# Properties predicted by machine learning for possibly hypothetical materials (not first-principles results)

crystal; theory; remark; valence-band offset (first layer minus the second layer) [eV]
Al0.3125Ga0.6875P–Ge heterointerface, (110) orientation, at the in-plane lattice constant of GaP; ML-HSE06 with spin–orbit coupling; this method failed a lab check; -1.5
MgS–AlAs0.4375P0.4375Sb0.125 heterointerface, (001) orientation, at the in-plane lattice constant of Zn0.875Cd0.125Se; ML-HSE06 with spin–orbit coupling; this method failed a lab check; -2.2
In0.125Al0.625Ga0.25As0.3125Sb0.6875/Hg0.625Cd0.375S on GaSb(110); ML-HSE06 with spin–orbit coupling; this method failed a lab check; 0.9
In0.1875Al0.8125As–InAs0.25P0.75 heterointerface, (110) orientation, at the in-plane lattice constant of GaAs; ML-HSE06 with spin–orbit coupling; this method failed a lab check; -0.3
Mg0.125Zn0.875O/In0.25Al0.3125Ga0.4375N on In0.25Ga0.75N(0001); ML-HSE06 with spin–orbit coupling; this method failed a lab check; 0.0
GaAs0.75P0.25/GaAs0.8125P0.1875 on GaAs(001); ML-HSE06 with spin–orbit coupling; this method failed a lab check; 0.0
In0.875Al0.125P0.3125Sb0.6875–Hg0.4375Cd0.5625Se heterointerface, (001) orientation, at the in-plane lattice constant of GaSb; ML-HSE06 with spin–orbit coupling; this method failed a lab check; 0.9
Al0.0625Ga0.9375As/In0.125Al0.875As on GaAs(110); ML-HSE06 with spin–orbit coupling; this method failed a lab check; 0.4